# Values estimated by a neural network for known or invented materials (not simulated directly)

[ML-r²SCAN] BaAg2ZnGa [Imm2]: unscreened plasma frequency = 4.52 eV
[ML-r²SCAN] Sr6PdAg [I4/mmm]: unscreened plasma frequency = 3.06 eV
[ML-r²SCAN] FeNbB4 [P6/mmm]: unscreened plasma frequency = 3.53 eV
[ML-r2SCAN+rVV10] SrYRh2Sb2 [P-3m1]: unscreened plasma frequency = 4.18 eV
[ML-r²SCAN] Y2Zr3NbC6 [Cmm2]: unscreened plasma frequency = 3.39 eV
[ML-r²SCAN] Mg2Ag2Zn15 [R-3m]: unscreened plasma frequency = 5.55 eV
[ML-r²SCAN] Er3Ga2Ni4 [Immm]: unscreened plasma frequency = 3.58 eV
[ML-r²SCAN] Hf4Co2IrO3 [I4/mmm]: unscreened plasma frequency = 3.06 eV